Neural-network predictions for known or invented materials.

the Bi1 S4 Sc1 Sr1 (010) surface (Pbcm) was studied in ML-r²SCAN, where its E_vac − E_VBM equals 5.2 eV.

Within ML-r²SCAN, the As1 F5 Zn1 (11-2) surface (C2/c) is found to have an E_vac − E_VBM of 8.1 eV.

Within ML-r²SCAN, the Cd1 N2 Ti1 (011) surface (Pna2_1) is found to have an E_vac − E_VBM of 4.5 eV.

Within ML-r2SCAN+U+rVV10, the Hf2 O5 Zn1 (011) surface (Cmcm) is found to have an E_vac − E_VBM of 6.8 eV.

the Cr1 O12 Tb3 V2 (001) surface (P4) was studied in ML-r2SCAN+U (remark: 4f levels left out), where its E_vac − E_VBM equals 6.4 eV.

The (10-10) surface of Mg5Zn4Ag6P2O17 (P63) was studied in ML-r²SCAN, where its E_vac − E_VBM equals 5.2 eV.

the ordered Na1.5Li0.5Mo3Se4 (01-12) surface (R-3) was studied in ML-r2SCAN+rVV10, where its E_vac − E_VBM equals 4.4 eV.

The (100) surface of Mg2O(NO3)2 (Pa-3) was studied in ML-r²SCAN, where its E_vac − E_VBM equals 7.5 eV.

Within ML-r²SCAN, the ordered GeTe0.8Se0.2 (001) surface (I4/mmm) is found to have an E_vac − E_VBM of 4.4 eV.

Within ML-r²SCAN, the (10-1) surface of FrCsLiZn2Si2H10 (P21/m) is found to have an E_vac − E_VBM of 4.5 eV.

Within ML-r2SCAN+rVV10, the S3 Sb1 Sc1 Sr3 Te1 (10-10) surface (P-3) is found to have an E_vac − E_VBM of 3.4 eV.

the Er2 S3 (011) surface (P2_1/m) was studied in ML-r2SCAN+rVV10 (remark: 4f levels left out), where its E_vac − E_VBM equals 6.5 eV.

the Ba2 Ni1 O6 Te1 (011) surface (P-1) was studied in ML-r²SCAN, where its E_vac − E_VBM equals 4.6 eV.

Within ML-r²SCAN, the O4 Sb1 Sc1 (100) surface (I4_1md) is found to have an E_vac − E_VBM of 7.8 eV.

the Al1 Be1 Rb4 Sb3 (0001) surface (R-3m) was studied in ML-r2SCAN+rVV10, where its E_vac − E_VBM equals 2.3 eV.

the Br1 Mg1 (100) surface (F-43m) was studied in ML-r²SCAN, where its E_vac − E_VBM equals 5.1 eV.

The (01-12) surface of Ba2Pa2S7 (R-3m) was studied in ML-r²SCAN, where its E_vac − E_VBM equals 5.6 eV.

The (101) surface of Rb3Y(O2)4 (I-42m) was studied in ML-r²SCAN, where its E_vac − E_VBM equals 3.4 eV.

The (11-20) surface of KSnP (R3m) was studied in ML-r2SCAN+rVV10, where its E_vac − E_VBM equals 3.3 eV.

Within ML-r2SCAN+rVV10, the ordered Mg1.5Cd1.5TiSe5 (010) surface (Pna2_1) is found to have an E_vac − E_VBM of 6.0 eV.

The (001) surface of CaY2Te4 (P-4m2) was studied in ML-r2SCAN+rVV10, where its E_vac − E_VBM equals 5.5 eV.

the ordered Mg2Ge0.5Si0.5 (101) surface (P4/mmm) was studied in ML-r²SCAN, where its E_vac − E_VBM equals 3.3 eV.

Within ML-r²SCAN, the (011) surface of Ba2Cu2ThS5 (P-1) is found to have an E_vac − E_VBM of 4.8 eV.

Within ML-r2SCAN+rVV10, the (0001) surface of BaMnSn2O6 (P-3m1) is found to have an E_vac − E_VBM of 2.6 eV.